Predictions of a model fitted to DFT for materials that may not exist (not first-principles results)

rhombohedral InSe(0001)/Cu$_2$ZnSnS$_4$(100) was studied in ML-r2SCAN+rVV10 with HSE06 band edges, where its valence band offset E$_v$(film) − E$_v$(substrate) equals 0.8 eV.
R-3m CdCN2(01-12) on P-3m1 AgScSe2(10-10) was studied in ML-r2SCAN+rVV10 with HSE06 band edges, where its valence band offset E$_v$(film) − E$_v$(substrate) equals -1.1 eV.
BeSe(110)/ScTaO$_4$(110) was studied in ML-r2SCAN+rVV10 with HSE06 band edges, where its valence band offset E$_v$(film) − E$_v$(substrate) equals 3.2 eV.
Within ML-r2SCAN+rVV10 with HSE06 band edges, Pnma ScAlO3(001) on P63/mmc Na3As(0001) is found to have a valence band offset E$_v$(film) − E$_v$(substrate) of -3.4 eV.
Within ML-r2SCAN+rVV10 with HSE06 band edges, I-42d CuBSe2(103) on Cmcm CaPtO3(110) is found to have a valence band offset E$_v$(film) − E$_v$(substrate) of 0.6 eV.
Within ML-r2SCAN+rVV10 with HSE06 band edges, AlP(110)/Ag$_5$SbS$_4$(010) is found to have a valence band offset E$_v$(film) − E$_v$(substrate) of -0.4 eV.
Within ML-r2SCAN+rVV10 with HSE06 band edges, GaSb(110)/SrCaSi(100) is found to have a valence band offset E$_v$(film) − E$_v$(substrate) of 0.1 eV.
Within ML-r2SCAN+rVV10 with HSE06 band edges, MgV$_2$O$_6$(10$\bar{1}$)/CaCrO$_4$(101) is found to have a valence band offset E$_v$(film) − E$_v$(substrate) of -0.2 eV.
LaAsTe(001)/CaPtO$_3$(001) was studied in ML-r2SCAN+rVV10 with HSE06 band edges, where its valence band offset E$_v$(film) − E$_v$(substrate) equals 1.8 eV.
Within ML-r2SCAN+rVV10 with HSE06 band edges, PbSe(100)/Ge(110) is found to have a valence band offset E$_v$(film) − E$_v$(substrate) of -0.4 eV.
Within ML-r2SCAN+rVV10 with HSE06 band edges, KMgF$_3$(110)/ZnSe(110), fit 2 is found to have a valence band offset E$_v$(film) − E$_v$(substrate) of -5.4 eV.
Within ML-r2SCAN+rVV10 with HSE06 band edges, K$_2$HgO$_2$(001)/HgO(100) [Fm$\bar{3}$m] is found to have a valence band offset E$_v$(film) − E$_v$(substrate) of 0.1 eV.
Within ML-r2SCAN+rVV10 with HSE06 band edges, SrMg$_2$Sb$_2$(0001)/4H SiC(11$\bar{2}$0) is found to have a valence band offset E$_v$(film) − E$_v$(substrate) of 0.8 eV.
K$_3$OI(100)/Ag$_2$BaS$_2$(0001) was studied in ML-r2SCAN+rVV10 with HSE06 band edges, where its valence band offset E$_v$(film) − E$_v$(substrate) equals 0.3 eV.
Within ML-r2SCAN+rVV10 with HSE06 band edges, Pnma Sr2Si(001) on R-3m NaInS2(10-14) is found to have a valence band offset E$_v$(film) − E$_v$(substrate) of 2.4 eV.
P42/ncm AuBr(001) on Pnma BaH2(001) was studied in ML-r2SCAN+rVV10 with HSE06 band edges, where its valence band offset E$_v$(film) − E$_v$(substrate) equals -0.5 eV.
P63mc CdS(11-20) on P3121 AlPO4(0001) was studied in ML-r2SCAN+rVV10 with HSE06 band edges, where its valence band offset E$_v$(film) − E$_v$(substrate) equals 2.2 eV.
I-42m Zr3GeO8(001) on Cmcm CaPtO3(110) was studied in ML-r2SCAN+rVV10 with HSE06 band edges, where its valence band offset E$_v$(film) − E$_v$(substrate) equals -1.8 eV.
Within ML-r2SCAN+rVV10 with HSE06 band edges, PbTe(100)/TaON(100) is found to have a valence band offset E$_v$(film) − E$_v$(substrate) of 2.5 eV.
Within ML-r2SCAN+rVV10 with HSE06 band edges, KF(100)/trigonal La$_2$O$_3$(01$\bar{1}$1) is found to have a valence band offset E$_v$(film) − E$_v$(substrate) of -3.1 eV.
CaWO$_4$(001)/K$_2$Se$_3$(010) was studied in ML-r2SCAN+rVV10 with HSE06 band edges, where its valence band offset E$_v$(film) − E$_v$(substrate) equals -3.2 eV.
Within ML-r2SCAN+rVV10 with HSE06 band edges, Ho$_2$O$_2$Se(0001)/Rb$_2$TeCl$_6$(111) (remark: 4f levels left out) is found to have a valence band offset E$_v$(film) − E$_v$(substrate) of 2.3 eV.
BaCu$_2$Se$_2$(101)/cubic C(111) was studied in ML-r2SCAN+rVV10 with HSE06 band edges, where its valence band offset E$_v$(film) − E$_v$(substrate) equals 1.0 eV.
Within ML-r2SCAN+rVV10 with HSE06 band edges, KPrO$_2$(0001)/Si(100) (remark: 4f levels left out) is found to have a valence band offset E$_v$(film) − E$_v$(substrate) of -0.4 eV.
Within ML-r2SCAN+rVV10 with HSE06 band edges, P213 OsSi(100) on F-43m ZnSe(110), fit 2 is found to have a valence band offset E$_v$(film) − E$_v$(substrate) of 1.1 eV.
BaSnF6(01-12) covered by PbI2(0001) [4H polytype], fit 2 was studied in ML-r2SCAN+rVV10 with HSE06 band edges, where its valence band offset E$_v$(film) − E$_v$(substrate) equals 4.5 eV.
CaMg$_2$As$_2$(0001)/InPO$_4$(011) was studied in ML-r2SCAN+rVV10 with HSE06 band edges, where its valence band offset E$_v$(film) − E$_v$(substrate) equals 3.2 eV.
ScBO$_3$(10$\bar{1}$4)/CaSb$_2$O$_6$(10$\bar{1}$2) was studied in ML-r2SCAN+rVV10 with HSE06 band edges, where its valence band offset E$_v$(film) − E$_v$(substrate) equals 0.4 eV.
AlGaAs$_2$(100) [zincblende (110)]/MgGeO$_3$(110) was studied in ML-r2SCAN+rVV10 with HSE06 band edges, where its valence band offset E$_v$(film) − E$_v$(substrate) equals 3.6 eV.
Within ML-r2SCAN+rVV10 with HSE06 band edges, CrN(100)/SrTiO$_3$(100) is found to have a valence band offset E$_v$(film) − E$_v$(substrate) of 2.2 eV.
Pn-3m SiC2N4(100) on P63/mmc MoSe2(0001) was studied in ML-r2SCAN+rVV10 with HSE06 band edges, where its valence band offset E$_v$(film) − E$_v$(substrate) equals -2.0 eV.
SrSnO$_3$(010)/HfSe$_3$(001) was studied in ML-r2SCAN+rVV10 with HSE06 band edges, where its valence band offset E$_v$(film) − E$_v$(substrate) equals -0.8 eV.